Estimated by a model fitted to DFT

- rutile GeO2, Te on O's site next to interstitial F: ML-predicted HSE06 (remark: shallow levels aren't counted) transition level above valence band (0/-1) 1.93 eV
- HfO2, vacancy-assisted N on O sites (with V_O) in the +1 charge state, polar orthorhombic: ML-HSE06 migration barrier 1.26 eV
- α-quartz SiO2 [P3221], fluorine replacing an oxygen atom next to a Na_i interstitial: ML-HSE06 binding energy (positive if they attract) (between neutral defects) 4.2 eV
- diamond-cubic Ge [Fd-3m], P on Ge's site next to Te on Ge's site: ML-HSE06 stabilization energy of the pair in P_Ge(+1) + Te_Ge(+2) + e⁻ → P_Ge–Te_Ge(+2) -0.26 eV
- α-Al2O3, nearest-neighbour configuration of substitutional Si on the Al site and substitutional Se on the O site: estimated HSE06 (remark: shallow levels aren't counted) (-2/-3) level measured from the valence band maximum 7.74 eV
- 4H-SiC, P_Si-Zn_C pair: surrogate HSE06 (remark: shallow levels aren't counted) +1/0 level relative to the VBM 0.74 eV
- monoclinic ZrO2, single Be interstitial in the first coordination shell of the Ni_i defect: ML-predicted HSE06 binding energy for Be_i(0) + Ni_i(-1) → Be_i–Ni_i(-1) 0.59 eV
- beta-Si3N4 [P63/m], V_Si defect directly beside Se occupying one N site: ML-HSE06 (remark: shallow levels aren't counted) ε(0/-1) measured down from the conduction band edge 4.28 eV
- rock-salt MgO, nearest-neighbour pair of one H atom in an interstitial position and the Na interstitial: estimated HSE06 E_B (neutral) 3.17 eV
- A-type La2O3, Be occupying one La site and Y substituting for La side by side: surrogate HSE06 (remark: shallow levels aren't counted) position of the +1/-1 level above the VBM 1.1 eV
- InGaZnO4 [P2/m], W migration by the interstitial mechanism, ordered crystalline, charge +3: estimated r2SCAN migration energy 1.29 eV
- diamond cubic Si [Fd-3m], Pd at a site normally held by Si as a nearest neighbour of substitutional B on the Si site: ML-predicted HSE06 binding energy (positive if they attract) (B_Si(-1) + Pd_Si(0) → B_Si–Pd_Si(-1)) 0.1 eV